Task: estimate the ML-r²SCAN with HSE06's shift result for glassy zirconium tellurium germanium oxide (Te/(Zr+Te+Ge) = 0.05, Ge/(Zr+Te+Ge) = 0.03) (remark: a learned potential made the glass; this method failed a lab check).
Answer: predicted optical gap E_opt from Tauc extrapolation 4.74 eV

Q: What does ML-r²SCAN with HSE06's shift give for glassy Si0.59Sc0.21Ge0.2Ox (remark: a learned potential made the glass; this method failed a lab check)?
A: The predicted optical gap E_opt from Tauc extrapolation is 6.02 eV.

Task: estimate the ML-r²SCAN with HSE06's shift result for glassy Ge–Sb–Te (13 at.% Ge, 16 at.% Sb and 71 at.% Te) (remark: a learned potential made the glass; this method failed a lab check).
Answer: predicted optical gap E_opt from Tauc extrapolation 0.55 eV

Task: estimate the ML-r²SCAN with HSE06's shift result for glassy Nb0.67La0.19Hf0.14Ox (remark: a learned potential made the glass; this method failed a lab check).
Answer: predicted optical gap E_opt from Tauc extrapolation 4.34 eV